Surrogate-model predictions

{"formula": "wurtzite GaN", "case": "Ga on N's site next to interstitial Ni", "xc": "estimated HSE06", "remark": "shallow levels aren't counted", "+1/0 charge-state transition energy above the VBM [eV]": 1.72}
{"formula": "monoclinic HfO2", "case": "nearest-neighbor pair of a missing Hf atom and Br at an O site", "xc": "ML-predicted HSE06", "binding energy (positive if they attract) (Br_O(+1) + v_Hf(-2) → Br_O–v_Hf(-1)) [eV]": 3.97}
{"formula": "ZnS", "case": "Te_S–V_S pair, q = 0, zinc-blende", "xc": "ML-predicted HSE06", "migration barrier [eV]": 2.9}
{"formula": "alpha-quartz SiO2", "case": "nearest-neighbour configuration of the F-on-O substitution and a single K interstitial", "xc": "ML-HSE06", "remark": "shallow levels aren't counted", "transition level for 0/-2 relative to the VBM [eV]": 7.47}
{"formula": "β-Ga2O3", "case": "extra, interstitial H atom next to a K interstitial", "xc": "ML-estimated HSE06", "remark": "shallow levels aren't counted", "+2/0 level relative to the VBM [eV]": 4.11}
{"formula": "α-Al2O3", "case": "pair made of Fe on the Al site and interstitial vanadium", "xc": "surrogate hybrid DFT (HSE06)", "remark": "shallow levels aren't counted", "triple acceptor level (2−/3−) above Ev [eV]": 7.9}
{"formula": "InGaZnO4", "sg": "P2/m", "case": "Hf on In's site next to interstitial vanadium (V, which isn't a vacancy), an ordered alloy", "xc": "ML-HSE06", "binding energy (positive if they attract) (between neutral defects) [eV]": 0.2}
{"formula": "3C-GaP", "case": "Ag_Ga substitution paired with O on the P site", "xc": "ML-predicted HSE06", "complex binding energy for total charge -1 [eV]": 1.75}
{"formula": "wurtzite AlN", "sg": "P63mc", "case": "Hf_Al-I_N pair", "xc": "ML-estimated HSE06", "energy gain upon Hf_Al(+1) + I_N(0) → Hf_Al–I_N(+1) [eV]": 0.9}
{"formula": "rock-salt MgO", "case": "Al on Mg's site next to Be on Mg's site", "xc": "ML-estimated HSE06", "binding energy of the complex formed via Al_Mg(+1) + Be_Mg(+1) → Al_Mg–Be_Mg(+2) [eV]": -0.18}
{"formula": "bixbyite Sc2O3", "case": "C on the Sc sublattice paired with one Zn atom in place of a host Sc atom at nearest-neighbour distance", "xc": "estimated HSE06", "complex binding energy for total charge -5 [eV]": -0.03}
{"formula": "alpha-SnO", "case": "Mn_i defect adjacent to W on the Sn sublattice", "xc": "surrogate HSE06", "complex binding energy, W_Sn(+2) + Mn_i(+1) → W_Sn–Mn_i(+3) [eV]": 0.02}
{"formula": "beta-Si3N4", "sg": "P63/m", "case": "1NN complex of Fe at an interstitial site with the B-on-Si substitution", "xc": "estimated HSE06", "charge-neutral pair binding energy [eV]": 3.71}
{"formula": "HfSiO4", "sg": "I41/amd", "case": "1NN complex of a single Ga atom replacing Si with P on the Si sublattice", "xc": "ML-HSE06", "energy gain upon Ga_Si(0) + P_Si(+1) → Ga_Si–P_Si(+1) [eV]": 0.08}
{"formula": "rutile GeO2", "sg": "P42/mnm", "case": "Mg on Ge's site next to Nb on Ge's site", "xc": "estimated HSE06", "binding energy of the neutral pair [eV]": 3.79}
{"formula": "Si", "sg": "Fd-3m", "case": "+2 state of interstitially diffusing Re, diamond-cubic", "xc": "ML-estimated HSE06", "migration barrier [eV]": 1.6}